# Estimates from a network trained on simulations for materials that may not exist

| Crystal | Space group | Case | Method | Remark | Result |
|---|---|---|---|---|---|
| Zr3ScNbIrB9 | P3m1 | - | ML-DFT (r2SCAN) | - | plasma energy ħω_p (r2SCAN) 3.0 eV |
| CuCa4S8 | F-43m, no. 216 | - | ML-DFT (r2SCAN) | - | E_f -1.4 eV/atom |
| junction between NaTaO3 and PbGe0.5Hf0.5O3 on NdGaO3(001) | - | - | an ML model of a dielectric-dependent hybrid + spin-orbit coupling | this method failed a lab check | CBO (second layer relative to the first layer) -0.2 eV |
| C9H8S3 | P2_12_12_1, no. 19 | - | ML-r2SCAN+rVV10 | - | isotopically pure average lattice thermal conductivity at room temperature (r2SCAN, BTE) 1.3 W m-1 K-1 |
| Ta2Pd9Mg | P4/mmm, no. 123 | - | ML-DFT (r2SCAN) | - | B_0 193 GPa |
| YNi11Si | C2, no. 5 | - | ML-DFT (r2SCAN) | - | E_f -0.2 eV/atom |
| DyBi2O4I | P4/mmm | Zr on Dy's site | ML-r2SCAN with HSE06 band edges | further charges may be stable; 4f levels left out | (+1/0) level relative to the valence band maximum 2.1 eV |
| C5H5AgO4 | C2/c, no. 15 | - | ML-hybrid DFT (HSE06) | - | estimated band gap E_g 4.2 eV |
| Ti3IrPdIn3 | P-6, no. 174 | - | ML-DFT (r2SCAN) | - | plasma frequency 2.6 eV |
| Ca5Si3F | I4/mcm | - | ML-r2SCAN, quasi-harmonic to first order | - | α_V/3 at room temperature (r2SCAN) 15 ppm/K |
| β-AlGaO3/β-Al0.5In0.5GaO3 on β-Al0.75In0.25GaO3(−201) | - | - | an ML model of a dielectric-dependent hybrid + spin-orbit coupling | this method failed a lab check | CBO (second layer relative to the first layer) -0.7 eV |
| amorphous Te63Se33Zn4 oxide | - | - | ML-DFT (r2SCAN) | a learned potential made the glass | static relative permittivity ε_r 19 |